These calculated values have been blurred a little, so none is exact.

Result for Mg in place of Al or Ga at the interface of Al0.5Ga0.5As on GaAs(001) (1.56×10¹⁴ per cm²), approximate HSE06 hybrid DFT level, impurity energy on the Ga sublattice in the first atomic plane of Al0.5Ga0.5As, referenced to the principal interfacial site: 0.0 eV.
The binding energy Eb for (Te_{P}–V_{Ga})^0 from Te_{P}^+ + V_{Ga}^- (positive means attraction) for Te on P's site next to a vacancy of Ga in zinc-blende GaP (F-43m) (remark: v_Ga can rearrange into a lower defect), according to approximate r2SCAN meta-GGA, is 1.19 eV.
Within approximate HSE06 hybrid DFT, the site energy w.r.t. the main interface site (substitutional, bulk-like Ge) for substitutional As on Ge or Si sites at the Ge/Si0.25Ge0.75(001) interface (1.59×10¹⁴ per cm²) (remark: the alloy is an ordered stand-in) comes to 0.1 eV.
Approximate r2SCAN meta-GGA predicts the change in the band offsets of Si0.75Ge0.25 relative to Si for an interfacial C_Ge or C_Si defect in the Si0.75Ge0.25/Si(001) heterostructure (0.42×10¹⁴ per cm²) (remark: the alloy is an ordered stand-in) to be 0.0 eV.
Modelling a hydrogen–nitrogen defect pair (H_{i}–N_{As}) in GaAs with approximate r2SCAN meta-GGA, one finds that the (+/0) charge transition level above the VBM is about 0.8 eV.
Within the approximate HSE06 (Ansatz, on a learned potential's structure, coarse mesh) approximation, the segregation energy normalized by the number of defects for the Ru grain boundary on (11-22) with interstitial hole 3 occupied by O takes the value about 0.04 eV.
For Co_{i} diffusion in hexagonal La2O3 (+1 charge state, unpaired electrons: 2), we find the approximate r2SCAN meta-GGA migration barrier in the (0 0 1) plane to be about 0.6 eV.
